| formula | method | remark | Schottky barrier to the conduction band [eV] |
|---|---|---|---|
| Ru(0001)/SnS2 monolayer junction | ML-r2SCAN+rVV10 with HSE06 band edges | this method failed a lab check | 0.81 |
| CoSi2(111)/PdSe2 monolayer junction | ML-r2SCAN+rVV10 with HSE06 band edges | this method failed a lab check | 1.02 |
| Ir(100)/MoSi2N4 monolayer junction | ML-r2SCAN+rVV10 with HSE06 band edges | this method failed a lab check | 1.28 |
| TaS2/Bi2Se3 monolayer junction | ML-r2SCAN+rVV10 with HSE06 band edges | this method failed a lab check | 0.47 |
| NbSe2/ZrS2 monolayer junction | ML-r2SCAN+rVV10 with HSE06 band edges | this method failed a lab check | 0.69 |
| Co(0001)/α-In2Se3 monolayer (octahedral In down) junction | ML-r2SCAN+rVV10 with HSE06 band edges | this method failed a lab check | -0.31 |
| CoSi2(110)/ZrS2 monolayer junction | ML-r2SCAN+rVV10 with HSE06 band edges | this method failed a lab check | 0.43 |
| Rh(111)/WSSe monolayer (S side down) junction | ML-r2SCAN+rVV10 with HSE06 band edges | this method failed a lab check | 0.80 |
| monolayer SnSe2 on Ru(10-11) | ML-r2SCAN+rVV10 with HSE06 band edges | this method failed a lab check | 0.37 |
| NbS2/ZrSe2 monolayer junction | ML-r2SCAN+rVV10 with HSE06 band edges | this method failed a lab check | 1.05 |
| HfTe2/WSSe monolayer (S side down) junction | ML-r2SCAN+rVV10 with HSE06 band edges | this method failed a lab check | 0.84 |
| monolayer GaS on As(0001) | ML-r2SCAN+rVV10 with HSE06 band edges | this method failed a lab check | 0.76 |
| Sn(101)/h-BN monolayer junction | ML-r2SCAN+rVV10 with HSE06 band edges | this method failed a lab check | 2.82 |
| Al(111)/MoSSe monolayer (S side down) junction | ML-r2SCAN+rVV10 with HSE06 band edges | this method failed a lab check | 0.28 |
| ZrTe2/Sb2Te3 monolayer junction | ML-r2SCAN+rVV10 with HSE06 band edges | this method failed a lab check | 0.42 |
| IrO2(110)/MoSi2N4 monolayer junction | ML-r2SCAN+rVV10 with HSE06 band edges | this method failed a lab check | 1.63 |
| RuO2(110)/PtS2 monolayer junction | ML-r2SCAN+rVV10 with HSE06 band edges | this method failed a lab check | 1.32 |
| Cu(111)/MoSe2 monolayer junction | ML-r2SCAN+rVV10 with HSE06 band edges | this method failed a lab check | 0.60 |
| Ag(100)/antimonene monolayer junction | ML-r2SCAN+rVV10 with HSE06 band edges | this method failed a lab check | 0.64 |
| monolayer ZrNCl on ZrC(100) | ML-r2SCAN+rVV10 with HSE06 band edges | this method failed a lab check | 0.05 |
| Pt3Sn(111)/SnS monolayer junction | ML-r2SCAN+rVV10 with HSE06 band edges | this method failed a lab check | 1.07 |
| VTe2/WSSe monolayer (S side down) junction | ML-r2SCAN+rVV10 with HSE06 band edges | this method failed a lab check | 0.84 |
| NiAl(110)/GeSe monolayer junction | ML-r2SCAN+rVV10 with HSE06 band edges | this method failed a lab check | 1.04 |
| Td-MoTe2/Bi2Se3 monolayer junction | ML-r2SCAN+rVV10 with HSE06 band edges | this method failed a lab check | -0.47 |
| Sc(10-10)/MoSe2 monolayer junction | ML-r2SCAN+rVV10 with HSE06 band edges | this method failed a lab check | 0.95 |
| Sn(101)/α-In2Se3 monolayer (tetrahedral In down) junction | ML-r2SCAN+rVV10 with HSE06 band edges | this method failed a lab check | 0.32 |
| monolayer TiS3 on PtTe2 | ML-r2SCAN+rVV10 with HSE06 band edges | this method failed a lab check | 0.27 |
| Co(0001)/antimonene monolayer junction | ML-r2SCAN+rVV10 with HSE06 band edges | this method failed a lab check | 0.79 |
| NbS2/PdS2 monolayer junction | ML-r2SCAN+rVV10 with HSE06 band edges | this method failed a lab check | 1.66 |
| monolayer WSSe (Se side down) on Zn(10-10) | ML-r2SCAN+rVV10 with HSE06 band edges | this method failed a lab check | 1.03 |
| Ga(010)/BiOI monolayer junction | ML-r2SCAN+rVV10 with HSE06 band edges | this method failed a lab check | -0.36 |
| Ni(100)/WSe2 monolayer junction | ML-r2SCAN+rVV10 with HSE06 band edges | this method failed a lab check | 0.84 |